Ti₃RuS₆ [R-3] by ML-r2SCAN meta-GGA → energy of formation -1.4 eV/atom
Pd₂AsB₂ [P4/mbm] by ML-r2SCAN meta-GGA → energy of formation 0.1 eV/atom
Ho₃Ru₃Ga₂Hg [P-62m] by ML-r2SCAN meta-GGA → energy of formation -0.5 eV/atom
AuGeBi [C2] by ML-r2SCAN meta-GGA → energy of formation 0.0 eV/atom
strontium hydride [P6₃/mmc] by ML-r2SCAN meta-GGA → energy of formation -0.6 eV/atom
CuSiO [P222₁] by ML-r2SCAN meta-GGA → energy of formation -1.3 eV/atom
Ba₂CaGe₂Sn₄ [P-3m1] by ML-r2SCAN+rVV10 → energy of formation -0.6 eV/atom
TaVRh [I4/mmm] by ML-r2SCAN meta-GGA → energy of formation -0.4 eV/atom
Na3Y4NpMn2S12 [P21/c] by ML-r2SCAN meta-GGA → energy of formation -1.9 eV/atom
Sr₂YCu₃O₇ [Pmmm] by ML-r2SCAN+rVV10 → energy of formation -2.1 eV/atom
YCrO₄Cl [P2₁/c] by ML-r2SCAN meta-GGA → energy of formation -2.6 eV/atom
Si₁₈H₁₈FNO [P-1] by ML-r2SCAN+rVV10 → energy of formation -0.2 eV/atom